Estimated by a model fitted to DFT

| formula | space group | system | theory | remark | result |
|---|---|---|---|---|---|
| CuAu-I ordered InGaAs2 | P-4m2 | Ta on In's site next to Y on In's site, an ordered alloy | ML-HSE06 | shallow levels aren't counted | donor level (+/0) above Ev 0.6 eV |
| beta-Ga2O3 | C2/m | chlorine–sodium complex (Cl_i–Na_Ga) | surrogate HSE06 | - | binding energy for neutral defects (energy released on pairing) 3 eV |
| zinc-blende AlAs | - | titanium–titanium complex (Ti_Al–Ti_Al) | ML-HSE06 | shallow levels aren't counted | acceptor level (0/-) above Ev 1.94 eV |
| cubic BN | - | tungsten–chlorine complex (W_B–Cl_N) | ML-predicted HSE06 | shallow levels aren't counted | transition level (4+/3+) above Ev 1.43 eV |
| diamond cubic Si | Fd-3m | iron–silver complex (Fe_i–Ag_Si) | ML-estimated HSE06 | shallow levels aren't counted | acceptor level (0/-) above Ev 0.71 eV |
| wurtzite BeO | - | nitrogen–hydrogen complex (N_i–H_i) | surrogate HSE06 | - | binding energy for (H_i-N_i)^{+} from H_i^{+} + N_i^{0} (energy released on pairing) 0.99 eV |
| cubic CaF2 | - | magnesium–lutetium complex (Mg_Ca–Lu_Ca) | ML-HSE06 | - | binding energy for neutral defects (energy released on pairing) 0.38 eV |
| zinc-blende ZnS | F-43m | Ba on Zn's site next to a vacancy of Zn | estimated HSE06 | shallow levels aren't counted | transition level (0/2-) below Ec 2.18 eV |